Output of a DFT surrogate

compound; symmetry; system; functional; result
BCs4Mn3O10(115) slab; Amm2, #38; -; an ML model of the study of adsorption in HSE06 (starting from r2SCAN's structures); Ead of O using HSE06 2.59 eV
C2Ta3Ti(0001) slab; P-3m1, #164; -; ML-RPBE; RPBE adsorption energy of H -1.19 eV
Ge8Mg3Ni8(001) slab; P2/m, #10; -; ML-RPBE; OH adsorption energy using the revised PBE functional of Hammer, Hansen and Nørskov -0.55 eV
GeNi3(20-21) slab; P6_3/mmc, #194; -; ML-r2SCAN; H adsorption energy (r2SCAN) -0.82 eV
IrLa2O6Sr(010) slab; P2_1/c, #14; -; an ML model of the study of adsorption in HSE06 (starting from r2SCAN's structures); Ead of H using HSE06 -0.98 eV
N2TiY(10-14) slab; R-3m, #166; -; ML-RPBE; RPBE adsorption energy of N 0.94 eV
CuN2Pr(102) slab; P4/nmm, #129; -; ML-RPBE; RPBE adsorption energy of N 0.87 eV
MnRuScSn(100) slab; P4_2/mmc, #131; -; an ML model of the study of adsorption in HSE06 (starting from r2SCAN's structures); Ead of F using HSE06 -2.14 eV
Ba9Mg2O15Zn4(010) slab; P2_1/c, #14; -; ML-RPBE; RPBE adsorption energy of H -0.11 eV
As4Mg6OS(001) slab; Cm, #8; -; ML-RPBE; CO adsorption energy using the revised PBE functional of Hammer, Hansen and Nørskov -0.37 eV
Fe3Mn3N8O8(10-11) slab; R-3, #148; -; ML-RPBE; CO adsorption energy using the revised PBE functional of Hammer, Hansen and Nørskov -0.57 eV
Ti2Ir3Bi; P-3m1; (0001) surface; ML-BEEF-vdW, on RPBE's structures; adsorption energy ΔE_ads of CO calculated with the BEEF-vdW functional -0.59 eV
Cr2InV(001) slab; P4/mmm, #123; -; ML-RPBE; RPBE adsorption energy of N -1.61 eV
O3Th2(01-12) slab; R-3c, #167; -; ML-BEEF-vdW, on RPBE's structures; H adsorption energy (BEEF-vdW) -0.60 eV
AlGa2Ir12N6(31-1) slab; Cm, #8; -; ML-RPBE; RPBE adsorption energy of O 0.26 eV
MnN2Ti3(10-10) slab; P6_3/mmc, #194; -; an ML model of the study of adsorption in HSE06+D4 (starting from r2SCAN's structures); HSE06-D4 adsorption energy of OH -2.16 eV
Fe2Ga5Mn5Rh12(001) slab; C2/m, #12; -; an ML model of the study of adsorption in HSE06 (starting from r2SCAN's structures); Ead of H using HSE06 -0.61 eV
ordered Al0.5Ga0.5Pt3(110) slab; Fm-3m, #225; -; ML-r2SCAN; O adsorption energy (r2SCAN) 0.29 eV
Ni5SiPd; P4/mmm; (101) surface; ML-r2SCAN; O adsorption energy (r2SCAN) -0.26 eV
Ca2Ir2Rh(001) slab; Immm, #71; -; an ML model of the study of adsorption in HSE06 (starting from r2SCAN's structures); Ead of S using HSE06 -2.22 eV
Hf12N18Ti5(01-14) slab; P-3m1, #164; -; ML-r2SCAN; H adsorption energy (r2SCAN) -0.69 eV
BaLa2O5Pd(101) slab; P4/mbm, #127; -; an ML model of the study of adsorption in HSE06+D4 (starting from r2SCAN's structures); HSE06-D4 adsorption energy of CO -1.93 eV
BiHgInPd5(001) slab; C2, #5; -; an ML model of the study of adsorption in HSE06 (starting from r2SCAN's structures); Ead of H using HSE06 -0.30 eV
Ba4Cu3In(111) slab; Pmm2, #25; -; ML-r2SCAN; O adsorption energy (r2SCAN) -2.05 eV
AgCu4Tb(110) slab; F-43m, #216; -; ML-RPBE; RPBE adsorption energy of O -1.38 eV
AlRh3Pt3; P63/m; (0001) surface; ML-RPBE; RPBE adsorption energy of H -0.43 eV
Pt3Se(112) slab; Cmcm, #63; -; ML-RPBE; RPBE adsorption energy of O 1.61 eV
ZnSn2Se4; Fd-3m; (210) surface; an ML model of the study of adsorption in HSE06+D4 (starting from r2SCAN+U's structures); HSE06-D4 adsorption energy of NH3 -0.87 eV
GaTaZn(120) slab; Amm2, #38; -; ML-RPBE; RPBE adsorption energy of C 1.62 eV
InPd2Pt9(100) slab; P4/mmm, #123; -; ML-RPBE; RPBE adsorption energy of H -0.42 eV
barium digermanide (BaGe2); P-3m1, #164; (21-30) surface plane; ML-r2SCAN; Cl adsorption energy (r2SCAN) -2.13 eV
PrNiSi2; Cmcm; (010) surface; an ML model of the study of adsorption in HSE06+D4 (starting from r2SCAN's structures); HSE06-D4 adsorption energy of OH -1.57 eV